Machine-learning estimates, not calculations

hexagonal Cd (10-11) on top of hexagonal Tm (0001) | surrogate r2SCAN+rVV10 | work of separation 2.31 J/m²
bcc Na (100) on top of cubic MgRh2O4 (100) | surrogate r2SCAN+rVV10 (remark: this method failed a lab check: work of separation) | work of separation 3.06 J/m²